# Approximate values from a learned model for known or invented materials (not first-principles results)

A single In ↔ Ge site swap in monoclinic Tm3InGe3 (space group C2/m) (charge: 0) was studied in ML-DFT (r2SCAN), where its swap energy ΔE_swap for two nearby atoms equals 0.94 eV.
Within ML-DFT (r2SCAN), Li and Co on each other's sites in LiCoPt2 (space group P4/mmm) (charge: 0) is found to have a swap energy ΔE_swap for two nearby atoms of 0.22 eV.
A single S ↔ Cu site swap in orthorhombic CsLu2CuS4 (space group Cmcm) (charge: 0) was studied in ML-r²SCAN+rVV10, where its swap energy ΔE_swap for two nearby atoms equals 4.11 eV.
A single Sr ↔ Te site swap in triclinic Ba5SrTe2O12 (space group P-1) (charge: 0) was studied in ML-DFT (r2SCAN), where its swap energy ΔE_swap for two nearby atoms equals 4.91 eV.
Within ML-DFT (r2SCAN), a single P ↔ Zr site swap in orthorhombic Zr5Si2P2 (space group Cmce) (charge: 0) is found to have a swap energy ΔE_swap for two nearby atoms of 5.33 eV.
Within ML-r²SCAN+U, a single Pb ↔ Gd site swap in orthorhombic Pb2GdAl3O9 (space group Cmmm) (charge: 0) is found to have a swap energy ΔE_swap for two nearby atoms of 0.82 eV.
Within ML-DFT (r2SCAN), a single Y ↔ Mn site swap in monoclinic Y2MnO2Se2 (space group C2/m) (charge: 0) is found to have a swap energy ΔE_swap for two nearby atoms of 2.24 eV.
Within ML-r²SCAN+rVV10, Be and Ge on each other's sites in BeGeO3 (space group Pmma) (charge: 0) is found to have a swap energy ΔE_swap for two nearby atoms of 1.13 eV.
A single Ge ↔ Zr site swap in tetragonal ZrTi2Ge (space group P4_2/n) (charge: 0) was studied in ML-DFT (r2SCAN), where its swap energy ΔE_swap for two nearby atoms equals 2.71 eV.
A single In ↔ Si site swap in thortveitite-type In2Si2O7 (charge: 0) was studied in ML-DFT (r2SCAN), where its swap energy ΔE_swap for two nearby atoms equals 4.39 eV.
Within ML-r²SCAN+rVV10, Ag and Cd on each other's sites in Ag2CdSiS4 (space group I-42m) (charge: 0) is found to have a swap energy ΔE_swap for two nearby atoms of 0.22 eV.
Zn and Mg on each other's sites in MgZn4O5 (space group Cmc21) (charge: 0) was studied in ML-DFT (r2SCAN), where its swap energy ΔE_swap for two nearby atoms equals -0.05 eV.
Within ML-DFT (r2SCAN), a single Ge ↔ Sc site swap in orthorhombic ScGe2 (space group Fddd) (charge: 0) is found to have a swap energy ΔE_swap for two nearby atoms of 3.04 eV.
Ba and Ir on each other's sites in BaIr2O5 (space group Imma) (charge: 0) was studied in ML-DFT (r2SCAN), where its swap energy ΔE_swap for two nearby atoms equals 5.76 eV.
Ir and Nb on each other's sites in IrNb (space group Pnma) (charge: 0) was studied in ML-DFT (r2SCAN), where its swap energy ΔE_swap for two nearby atoms equals 2.27 eV.
Within ML-DFT (r2SCAN), a single P ↔ Li site swap in tetragonal P5LiSe (space group P4/mmm) (charge: 0) is found to have a swap energy ΔE_swap for two nearby atoms of 1.95 eV.
Within ML-DFT (r2SCAN), a single Sb ↔ Ti site swap in cubic Ti6PtSb (space group Pm-3) (charge: 0) is found to have a swap energy ΔE_swap for two nearby atoms of 1.49 eV.
A single Cu ↔ La site swap in tetragonal LaCu2O4 (space group I4_1/a) (charge: 0) was studied in ML-DFT (r2SCAN), where its swap energy ΔE_swap for two nearby atoms equals 4.30 eV.
Zr and La on each other's sites in La2ZrO5 (space group C2/m) (charge: 0) was studied in ML-DFT (r2SCAN), where its swap energy ΔE_swap for two nearby atoms equals 1.29 eV.
A single Au ↔ Cu site swap in hexagonal LaAuCu (space group P-62m) (charge: 0) was studied in ML-DFT (r2SCAN), where its swap energy ΔE_swap for two nearby atoms equals 0.29 eV.
Within ML-DFT (r2SCAN), a single Pd ↔ Te site swap in tetragonal CePd2Te2 (space group P4/nmm) (charge: 0) is found to have a swap energy ΔE_swap for two nearby atoms of 2.18 eV.
Within ML-DFT (r2SCAN), a single Fe ↔ Ge site swap in trigonal FeAlGe2 (space group P-3m1) (charge: 0) is found to have a swap energy ΔE_swap for two nearby atoms of 2.00 eV.
A single Ni ↔ Ta site swap in orthorhombic TaNi2Te2 (space group Pnma) (charge: 0) was studied in ML-r²SCAN+rVV10, where its swap energy ΔE_swap for two nearby atoms equals 2.84 eV.
Within ML-r²SCAN+rVV10, a single Bi ↔ Te site swap in orthorhombic BiMnTe (space group Pnma) (charge: 0) is found to have a swap energy ΔE_swap for two nearby atoms of 0.56 eV.
Within ML-DFT (r2SCAN), a single Pt ↔ Ni site swap in tetragonal Ni8Pt (space group I4/mmm) (charge: 0) is found to have a swap energy ΔE_swap for two nearby atoms of 0.02 eV.
Within ML-DFT (r2SCAN), Mg and Hf on each other's sites in MgHf2N3 (space group F222) (charge: 0) is found to have a swap energy ΔE_swap for two nearby atoms of -0.27 eV.
Within ML-DFT (r2SCAN), a single S ↔ Bi site swap in cubic Ga8BiS7 (space group F-43m) (charge: 0) is found to have a swap energy ΔE_swap for two nearby atoms of -0.24 eV.
A single Ge ↔ Cr site swap in hexagonal Cr3Ge (space group P6_3/mmc) (charge: 0) was studied in ML-DFT (r2SCAN), where its swap energy ΔE_swap for two nearby atoms equals 1.67 eV.
A single Cr ↔ Ga site swap in monoclinic GaCr3Se5 (space group C2/m) (charge: 0) was studied in ML-DFT (r2SCAN), where its swap energy ΔE_swap for two nearby atoms equals 1.97 eV.
A single Sb ↔ Ru site swap in hexagonal Ru3Sb (space group P6_3mc) (charge: 0) was studied in ML-DFT (r2SCAN), where its swap energy ΔE_swap for two nearby atoms equals 1.89 eV.
A single Ir ↔ Mn site swap in orthorhombic Mn2IrO6 (space group Pnnm) (charge: 0) was studied in ML-r²SCAN+U, where its swap energy ΔE_swap for two nearby atoms equals 0.13 eV.
Within ML-r²SCAN+rVV10, a single P ↔ Sb site swap in tetragonal ordered GaSb0.5P0.5 (space group P-4m2) (charge: 0) is found to have a swap energy ΔE_swap for two nearby atoms of -0.22 eV.